Output of a DFT surrogate for real and hypothetical materials (not first-principles results).

1. tetragonal barium orthotitanate (I4/mmm, tetragonal), oxygen self-interstitial: ML-DD-RSH-CAM (remark: further charges may be stable) (−/0) level relative to the valence band maximum 3.12 eV
2. orthorhombic Zn9Cd3Sn2Bi4O22 (Pmm2, orthorhombic), lithium on the cadmium site: ML-DD-RSH-CAM (remark: further charges may be stable) (−/0) level relative to the valence band maximum 1.14 eV